# Properties predicted by machine learning for materials that may not exist (not first-principles results)

ML-r2SCAN+U and HSE06 gives Ba2VOBr6 (space group #9) a maximum polar-mode LO frequency ω_LO of 789 cm^-1.

ML-r2SCAN meta-GGA gives Fe2AlGe2 (space group P-4c2) an imaginary part of the interband dielectric function at 1.25 eV of 19.1.

ML-r2SCAN meta-GGA gives HfFe2V3 (space group #123) an imaginary part of the interband dielectric function at 1.25 eV of 33.9.

ML-r2SCAN+rVV10 and r2SCAN predicts that SmInSi2Bi2Se3 (space group #143) has a conduction-band polaron binding energy of 10 meV.

ML-r2SCAN meta-GGA gives Mo2Cr3C2 (space group Pnnm) an imaginary part of the interband dielectric function at 1.5 eV of 40.8.

ML-r2SCAN meta-GGA gives ScNiRhAl (space group #216) an imaginary part of the interband dielectric function at 1.5 eV of 11.9.

ML-r2SCAN meta-GGA gives HfCrAg2Ge4 (space group #99) an imaginary part of the interband dielectric function at 2 eV of 27.2.

ML-r2SCAN meta-GGA gives Sc3Al4Ga4Si3 (space group C2) an imaginary part of the interband dielectric function at 2 eV of 32.2.

ML-r2SCAN meta-GGA predicts that TiTaNb6 (space group Amm2) has an ω_p,max of 6.76 eV.

ML-r2SCAN meta-GGA gives BaAu3In3 (space group #59) an imaginary part of the interband dielectric function at 5 eV of 4.50.

ML-r2SCAN+rVV10 gives Zr3V2Ge3 (space group #193) a largest local moment of 1.39 Bohr magnetons.

ML-r2SCAN+rVV10 with HSE06 band edges gives orthorhombic TiSi(210)/ReO3-type ScF3(110) (remark: this method failed a lab check) a hole Schottky barrier of 6.68 eV.